Q: What does ML-r²SCAN give for the (111) surface of HgTiWO6 (space group Pbcn)?
A: The ionization potential is 7.60 eV.

Task: estimate the ML-r²SCAN+rVV10 result for the (10$\bar{1}$1) surface plane of ordered GaTe$_{0.5}$Se$_{0.5}$ (space group #160).
Answer: ionization potential 5.32 eV

Q: What does ML-r²SCAN+U give for the (20$\bar{1}$) surface plane of β-Ni$_2$P$_2$O$_7$?
A: The ionization potential is 8.07 eV.

Task: estimate the ML-r²SCAN result for the (100) surface plane of ScVO$_4$ (space group #141).
Answer: ionization potential 7.94 eV

Task: estimate the ML-r²SCAN result for the (110) surface plane of HfO$_2$ (space group #15).
Answer: ionization potential 7.12 eV

Task: estimate the ML-r²SCAN result for the (112) surface plane of CsNpTaO$_6$ (space group #74).
Answer: ionization potential 5.11 eV

Task: estimate the ML-r²SCAN+rVV10 result for the (0001) surface of CaHfBr6 (space group P-31m).
Answer: ionization potential 7.53 eV

Task: estimate the ML-r²SCAN+rVV10 result for the (100) surface of Mn2GeTe4 (space group I-4).
Answer: ionization potential 5.22 eV

Q: What does ML-r²SCAN+rVV10 give for the (010) surface plane of MgBe$_7$Te$_8$ (space group #5)?
A: The ionization potential is 5.59 eV.

Task: estimate the ML-r²SCAN result for the (20$\bar{1}$) surface plane of Sr$_{16}$Sn$_7$GeO$_{32}$ (space group #12).
Answer: ionization potential 4.32 eV

Task: estimate the ML-r²SCAN result for the (110) surface plane of Ti$_{21}$Si$_2$GeO$_{48}$ (space group #8).
Answer: ionization potential 7.45 eV

Q: What does ML-r²SCAN give for the (100) surface plane of RaAl$_9$P$_7$S$_{14}$O$_{18}$ (space group #84)?
A: The ionization potential is 6.20 eV.

Task: estimate the ML-r²SCAN result for the (10-11) surface of ZnMg2F6 (space group P-31m).
Answer: ionization potential 8.96 eV

Task: estimate the ML-r²SCAN+rVV10 result for the (201) surface plane of MgSnP$_{14}$ (space group #62).
Answer: ionization potential 5.37 eV

Q: What does ML-r²SCAN give for the (11$\bar{1}$) surface plane of NaUTaO$_6$ (space group #15)?
A: The ionization potential is 7.00 eV.

Q: What does ML-r²SCAN+rVV10 give for the (111) surface of BaSe3 (space group P-421m)?
A: The ionization potential is 4.82 eV.